{"formula": "Ra4NiSnF16", "sg": "P21/c", "xc": "ML-r2SCAN+U", "G-modulus [GPa]": 18.7}
{"formula": "1L-ZrS2/PdBi2", "xc": "ML-r2SCAN+rVV10 with HSE06 band edges", "remark": "this method failed a lab check", "n-type SBH [eV]": 0.28}
{"formula": "interface between Ti2Ga and Si(111)", "xc": "ML-r2SCAN meta-GGA", "γ_int [J m-2]": 0.24}
{"formula": "GaN–a-Y0.5Ba0.5O0.76N0.33 interface", "xc": "ML-r2SCAN with hybrid band edges", "remark": "a learned potential made the glass; this method failed a lab check", "CBM of Y0.5Ba0.5O0.76N0.33 relative to GaN [eV]": 0.33}
{"formula": "Mn1 Po1 Sb1", "sg": "C2/m", "xc": "ML-HSE06 hybrid DFT", "estimated VBM–CBM gap [eV]": 0.00}
{"formula": "LaScO3/CaSnO3 heterojunction, strained to Sr0.5Pb0.5Hf0.25Sn0.75O3 (001)", "xc": "an ML model of a dielectric-dependent hybrid with spin–orbit coupling", "remark": "this method failed a lab check", "CBM of CaSnO3 relative to LaScO3 [eV]": -2.40}
{"formula": "Cl4 Mn1 Rb1 Tl1", "sg": "P21/m", "xc": "ML-r2SCAN+U and HSE06", "clamped-ion dielectric permittivity ε(∞)": 2.97}
{"formula": "KTh2Se6", "sg": "Immm", "xc": "ML-PBEsol with spin–orbit coupling", "bulk resistivity at room temperature [μΩ cm]": 34.9}